ML estimates (not simulated directly).

With ML-r2SCAN, we obtain for a (201)-oriented Nd3Sc6Ni18Sn3Ge4 surface (Pbcm) a surface energy of 1.57 J/m². With ML-HSE06 + SOC, we obtain for the tin–SiGe (78.125% Ge) heterointerface, pseudomorphic on Ge(110) (remark: this method failed a lab check) a hole barrier from the first layer into the second of 0.39 eV. Calculations on Bi3Cu on hafnium oxide with ML-r2SCAN (remark: a learned potential made the glass) yield a unrelaxed work of separation of 0.20 J/m². Calculations on TaZr on alumina, with 4.5 interfacial O atoms per nm² with ML-r2SCAN (remark: a learned potential made the glass; this method failed a lab check) yield an effective work function of 3.71 eV. Calculations on ScAg4 on AlP(110) with ML-r2SCAN with HSE06 band edges (remark: this method failed a lab check) yield an electron barrier of 0.56 eV. Calculations on amorphous Bi24Ag18Te58 with ML-r2SCAN+rVV10 (remark: a learned potential made the glass) yield a density of 7.01 g/cm³. Calculations on a dilute In solute in Ag (Fm-3m) with ML-r2SCAN yield a heat of solution from its element of -0.28 eV. Calculations on AlAs/Hg0.1875Cd0.1875Mg0.625S0.9375Te0.0625 on InP(110) with ML-HSE06 + SOC (remark: this method failed a lab check) yield a hole barrier from the first layer into the second of 1.06 eV. With ML-r2SCAN+rVV10, we obtain for MgZn3As4 (P2_1) a predicted band gap of 0.66 eV. Calculations on Ag2SF (Imma) with ML-r2SCAN yield a predicted band gap of 0.00 eV. With ML-r2SCAN, we obtain for HfMnGe (P4/nmm) a plasma frequency of 2.24 eV. With ML-r2SCAN+rVV10, we obtain for amorphous Al0.93Hf0.07O0.614N0.614 (remark: a learned potential made the glass) a Young's modulus of 196 GPa. With ML-GW (G0W0 from r2SCAN), we obtain for TbTeBr (P4/nmm) (remark: 4f levels left out) a predicted band gap of 1.58 eV. With ML-HSE06, we obtain for amorphous 78.8SiO2-21.2Sc2O3 (mol%) (remark: a learned potential made the glass) a predicted gap with tail states of 5.61 eV. Calculations on monolayer WSSe (Se side down) on a thallium(0001) electrode with ML-r2SCAN+rVV10 yield a unrelaxed work of separation of 0.41 J/m². With ML-r2SCAN, we obtain for Y2MgPdO6 (P2_1/c) a hole mass of 2.80 m_e. With ML-r2SCAN, we obtain for Ni3In4 (C2/m) a phonon-limited resistivity at 300 K of 10.8 μΩ cm. With ML-r2SCAN with HSE06 band edges, we obtain for the Sn_In defect in InF3 (R-3c) (remark: further charges may be stable) a transition level above valence band (+1/0) of 5.60 eV. Calculations on MgBeB4C4 (Pccm) with ML-r2SCAN yield a predicted band gap of 1.01 eV. Calculations on Zn3Se2S (Cc) with ML-HSE06 yield a predicted band gap of 2.69 eV. Calculations on Sc5Al (C2/m) with ML-r2SCAN yield a predicted band gap of 0.00 eV. With ML-r2SCAN, we obtain for dicopper antimonide on a H-terminated diamond(110) substrate an interface energy of -0.31 J/m². Calculations on silver(111)/Sn-terminated calcium stannate (010) (orthorhombic perovskite type) with ML-r2SCAN+rVV10 with HSE06 band edges yield an electron barrier of 1.46 eV. Calculations on CrHf4 (I4/m) with ML-r2SCAN yield a shear modulus of 51 GPa.